Values estimated by a neural network for materials that may not exist (not simulated directly)

| formula | method | remark | formation energy relative to the pure elements [eV/atom] |
|---|---|---|---|
| amorphous Zn89Se8Sn3 oxide | ML-r²SCAN+rVV10 | a learned potential made the glass | -1.59 |
| amorphous Te0.51C0.49 (2.449 g/cm3) | ML-r²SCAN+rVV10 | a learned potential made the glass | 0.40 |
| amorphous Ga66Si14P16Zr4 | ML-r2SCAN | a learned potential made the glass | 0.00 |
| amorphous Y0.62Hf0.38O1.69 | ML-r²SCAN+rVV10 | a learned potential made the glass | -3.77 |
| amorphous Se0.82Ca0.11Ta0.07 | ML-r²SCAN+rVV10 | a learned potential made the glass | -0.32 |
| amorphous Nb7Sb4Ta70Se19 | ML-r²SCAN+rVV10 | a learned potential made the glass | -0.17 |
| amorphous La0.6Si0.29Hf0.11O1.7 | ML-r²SCAN+rVV10 | a learned potential made the glass | -3.58 |
| amorphous Si67C18H9N6 at 2.580 g/cm³ | ML-r²SCAN+rVV10 | a learned potential made the glass | 0.11 |